Surrogate-model predictions

| compound | space group | system | method | remark | result |
|---|---|---|---|---|---|
| β-Ga2O3 | - | Ca_Ga-Sc_Ga pair | ML-estimated HSE06 | shallow levels aren't counted | ε(0/-1) − E_V 0.81 eV |
| zinc-blende GaAs | - | As on Ga's site next to interstitial Fe | surrogate HSE06 | shallow levels aren't counted | +1/0 level, VBM-referenced 0.71 eV |
| theta-Al2O3 | - | nearest-neighbour pair of F on the O sublattice and Cu at an interstitial site | ML-predicted HSE06 | shallow levels aren't counted | +2/0 charge-state transition energy above the VBM 4.86 eV |
| zinc-blende InP | F-43m | F_P-Sc_In complex | ML-HSE06 | shallow levels aren't counted | transition level above valence band (+1/0) 0.94 eV |
| alpha-quartz SiO2 | P3221 | vacancy left by a missing O atom next to an interstitial Fe atom | surrogate HSE06 | shallow levels aren't counted | location of ε(-1/-2) above the valence band edge 7.78 eV |
| polar orthorhombic HfO2 | - | C on O's site next to interstitial F | ML-estimated HSE06 | shallow levels aren't counted | thermodynamic -1/-3 level above the valence band 3.72 eV |
| cubic diamond (C) | - | nearest-neighbour configuration of Si at a site normally held by C and La occupying one C site | ML-predicted HSE06 | shallow levels aren't counted | ε(0/-1) − E_V 3.89 eV |
| bixbyite In2O3 | - | complex of carbon on the oxygen site and a sodium interstitial | ML-estimated HSE06 | shallow levels aren't counted | (+1/0) level measured from the valence band maximum 2.55 eV |
| diamond cubic Si | Fd-3m | C_Si substitutional defect and one Si atom in an interstitial position side by side | estimated HSE06 | shallow levels aren't counted | thermodynamic charge transition level (+2/0) from the valence band 0.34 eV |
| InGaZnO4 | P2/m | one Al atom in place of a host Ga atom and Be substituting for Zn side by side, an ordered alloy | ML-predicted HSE06 | shallow levels aren't counted | ε(+1/0) above the valence band maximum 0.31 eV |
| hexagonal GaN | - | nearest-neighbor pair of a Co interstitial and F in place of one N atom | estimated HSE06 | shallow levels aren't counted | thermodynamic charge transition level (+3/+1) from the valence band 1.76 eV |
| In0.5Ga0.5As, with In and Ga in alternate (001) planes (the real alloy is mostly random) | - | Ba_In-Lu_Ga pair | ML-estimated HSE06 | shallow levels aren't counted | 0/-1 level, VBM-referenced 0.16 eV |
| germanium | - | Pd at a Ge site paired with Sn in place of one Ge atom | ML-estimated HSE06 | shallow levels aren't counted | transition level above valence band (+1/0) 0.03 eV |
| cubic Y2O3 | Ia-3 | single Al atom replacing Y in the first coordination shell of Be at a site normally held by Y | surrogate HSE06 | shallow levels aren't counted | energy of the 0/-1 transition above the valence band top 1.48 eV |
| cubic Sc2O3 | - | Sn occupying one Sc site as a nearest neighbour of the C_i defect | ML-predicted HSE06 | shallow levels aren't counted | thermodynamic charge transition level (+2/+1) from the valence band 2.73 eV |
| wurtzite ZnO | - | first-neighbour pair formed by one K atom in an interstitial position and Re occupying one Zn site | ML-predicted HSE06 | shallow levels aren't counted | energy of the +3/+2 transition above the valence band top 1.48 eV |